Neural-network predictions for possibly hypothetical materials:

Calculations on Hg0.0625Zn0.9375S0.6875Te0.3125/AlP on Ge(110) with ML-HSE06 + spin-orbit coupling (remark: this method failed a lab check) yield a CBO (AlP relative to Hg0.0625Zn0.9375S0.6875Te0.3125) of 0.0 eV.
Calculations on Bi2CdBeO4BrCl in Pm with ML-r2SCAN+rVV10 yield a formation enthalpy of -1.6 eV atom⁻¹.
Calculations on EuAl2S4 in Cccm with ML-r2SCAN+rVV10 and HSE06 yield an electronic contribution to the dielectric constant of 4.4.
With ML-r2SCAN+rVV10, we obtain for a neutral missing Cu atom in Ti5Pt2Cu3In3Bi2 in No. 8 (Cu-rich) a formation enthalpy of 1.5 eV.
Calculations on the a-SiO2/a-HfO2 interface with P–Mo oxide interlayer (cation ratio 75:25) with ML-r2SCAN meta-GGA (remark: a learned potential made the glass; this method failed a lab check; the HfO2 is largely crystalline) yield a change in threshold voltage of -0.46 V.
With ML-r2SCAN+U, we obtain for AlInFe2O6 in No. 155 a formation enthalpy of -2.1 eV atom⁻¹.
Calculations on a (001)-oriented CaFe2O4-type BaDy2O4 surface (from the bulk band edges) with ML-HSE06 hybrid DFT (remark: 4f levels left out) yield an ionization energy of 5.8 eV.
With ML-r2SCAN+rVV10, we obtain for a CuPd(110)/magnesium fluoride (100) (rutile type) stack (remark: this method failed a lab check) an ideal work of separation of 0.4 J/m².
With ML-HSE06 hybrid DFT, we obtain for Ca3Al5Sb5P2 in No. 58 a predicted band-gap energy of 1.0 eV.
With ML-r2SCAN meta-GGA, we obtain for a (11-20)-oriented Li3Sr2Bi surface in No. 166 a DFT-r2SCAN CH3 adsorption energy of 0.0 eV.
Calculations on In/W site exchange in In6WO12 in No. 148 (charge: 0) with ML-r2SCAN meta-GGA yield a swap energy ΔE_swap for two nearby atoms of 1.5 eV.
With ML-r2SCAN with HSE06's shift, we obtain for a-Hf0.8Zr0.2O2 (remark: a learned potential made the glass; this method failed a lab check) a predicted E_Tauc of 5.3 eV.
With ML-r2SCAN+rVV10, we obtain for a-Hf0.31Zr0.31Al0.25Si0.13OxNy (N/(N+O) = 0.49) (remark: a learned potential made the glass) an elastic modulus (E) of 158 GPa.
Calculations on TiP3N6 in C2/c with ML-r2SCAN meta-GGA yield an electron effective mass of 5 m0.
Calculations on BaZrO3/PbSnO3 on SrTiO3(001) with an ML model of a dielectric-dependent hybrid + spin-orbit coupling (remark: this method failed a lab check) yield a VBO (BaZrO3 relative to PbSnO3) of -0.8 eV.
With ML-r2SCAN meta-GGA, we obtain for Sb3Mg3PdCuAu in No. 174 a predicted band-gap energy of 0.0 eV.